Nb2Fe in P42/mnm
functional: ML-r²SCAN
reflectance at 550 nm: 63 %